Estimated by a model fitted to DFT

{"formula": "A-type La2O3", "case": "As-on-La substitution immediately neighbouring the C-on-La substitution", "xc": "ML-estimated HSE06", "remark": "shallow levels aren't counted", "+1/-1 ionization level above the VBM [eV]": 3.67}
{"formula": "sinoite (Si2N2O)", "case": "C_N substitutional defect directly beside Y on the Si sublattice", "xc": "ML-HSE06", "remark": "shallow levels aren't counted", "+3/+2 level, VBM-referenced [eV]": 0.19}